# Properties predicted by machine learning (not simulated directly)

The (001) surface of monoclinic Ga₃RhO₆ (C2/m, No. 12) (from the bulk band edges) was studied in ML-r2SCAN, where its ionization energy equals 7.14 eV.
The (001) surface of monoclinic HoAg₂Bi₃O₇ (Cc, No. 9) (from the bulk band edges) was studied in ML-HSE06 (remark: 4f levels left out), where its ionization energy equals 5.22 eV.
Within ML-HSE06, the (331) surface of cubic BeAl₂O₄ (Fd3̄m, No. 227) (from the bulk band edges) is found to have an ionization energy of 8.47 eV.
Within ML-r2SCAN+rVV10, the (101) surface of monoclinic As₃P₂Se₇S₂ (P2₁/m, No. 11) (from the bulk band edges) is found to have an ionization energy of 5.52 eV.
Within ML-r2SCAN, the (0001) surface of Mg2Zr7O16 (R-3) (from the bulk band edges) is found to have an ionization energy of 6.82 eV.
The (010) surface of orthorhombic Ba₂BiO₂(AsO₄) (Cmc2₁, No. 36) (from the bulk band edges) was studied in ML-r2SCAN, where its ionization energy equals 5.80 eV.
Within ML-HSE06, the (0001) surface of trigonal RbK₂Gd(AsO₄)₂ (P3̄m1, No. 164) (from the bulk band edges) is found to have an ionization energy of 6.73 eV.
Within ML-HSE06, the (102) surface of SnBrF (P4/nmm) (from the bulk band edges) is found to have an ionization energy of 6.47 eV.
Within ML-r2SCAN, the (0001) surface of Sr3Mg2Cu2P4 (P-3m1) (from the bulk band edges) is found to have an ionization energy of 2.62 eV.
Within ML-HSE06, the (100) surface of monoclinic SnGeSe₃ (P2₁/c, No. 14) (from the bulk band edges) is found to have an ionization energy of 5.29 eV.
Within ML-HSE06, the (100) surface of orthorhombic KNa₂P (Pmmn, No. 59) (from the bulk band edges) is found to have an ionization energy of 2.45 eV.
Within ML-r2SCAN, the (001) surface of monoclinic AgBOS (P2₁, No. 4) (from the bulk band edges) is found to have an ionization energy of 5.70 eV.
The (101̄2) surface of hexagonal K₃P (P6₃/mmc, No. 194) (from the bulk band edges) was studied in ML-HSE06, where its ionization energy equals 2.23 eV.
The (100) surface of orthorhombic Y₃OsO₇ (C222₁, No. 20) (from the bulk band edges) was studied in ML-r2SCAN, where its ionization energy equals 3.50 eV.
Within ML-HSE06, the (001) surface of monoclinic Ge₁₇Se₂ (P2₁/m, No. 11) (from the bulk band edges) is found to have an ionization energy of 4.73 eV.
The (001) surface of monoclinic CuWO₃F₂ (P2₁/m, No. 11) (from the bulk band edges) was studied in ML-HSE06, where its ionization energy equals 9.60 eV.
Within ML-HSE06, the (210) surface of cubic ScRhSe (P2₁3, No. 198) (from the bulk band edges) is found to have an ionization energy of 4.28 eV.
The (10-14) surface of La2(CN2)3 (R-3c) (from the bulk band edges) was studied in ML-r2SCAN, where its ionization energy equals 6.11 eV.
Within ML-HSE06, the (110) surface of orthorhombic CsBiV₂O₇ (Pmc2₁, No. 26) (from the bulk band edges) is found to have an ionization energy of 7.65 eV.
The (101̄0) surface of hexagonal GaSb (P6₃mc, No. 186) (from the bulk band edges) was studied in ML-r2SCAN+rVV10, where its ionization energy equals 4.51 eV.
Within ML-HSE06, the (001) surface of monoclinic UZnHgP₂O₁₀ (C2/m, No. 12) (from the bulk band edges) is found to have an ionization energy of 8.55 eV.
Within ML-r2SCAN+rVV10, the (111) surface of cubic CdZnIn₄Se₄S₄ (F4̄3m, No. 216) (from the bulk band edges) is found to have an ionization energy of 6.23 eV.
The (100) surface of TiNiSi (F-43m) (from the bulk band edges) was studied in ML-HSE06, where its ionization energy equals 4.71 eV.
The (0001) surface of InUAsF6 (P312) (from the bulk band edges) was studied in ML-r2SCAN+U, where its ionization energy equals 5.56 eV.
The (0001) surface of K2CaBr2Cl2 (P-3m1) (from the bulk band edges) was studied in ML-HSE06, where its ionization energy equals 7.88 eV.
Within ML-r2SCAN+rVV10, the (0001) surface of rhombohedral GeAs₂Se₄ (R3̄m, No. 166) (from the bulk band edges) is found to have an ionization energy of 5.08 eV.
The (100) surface of monoclinic Bi₄NO₂F₈ (C2/c, No. 15) (from the bulk band edges) was studied in ML-r2SCAN, where its ionization energy equals 7.18 eV.
Within ML-HSE06, the (010) surface of Ca3Si2As4 (P21/c) (from the bulk band edges) is found to have an ionization energy of 4.66 eV.
Within ML-r2SCAN, the (110) surface of orthorhombic EuAs₃O₉ (C222₁, No. 20) (from the bulk band edges) is found to have an ionization energy of 8.29 eV.
Within ML-r2SCAN, the (111̄) surface of monoclinic RbKCO₃ (C2/c, No. 15) (from the bulk band edges) is found to have an ionization energy of 4.06 eV.
The (-111) surface of H29C23N3O14 (P-1) (from the bulk band edges) was studied in ML-r2SCAN+rVV10, where its ionization energy equals 6.03 eV.
The (01-12) surface of HgPtF6 (R-3) (from the bulk band edges) was studied in ML-HSE06, where its ionization energy equals 9.66 eV.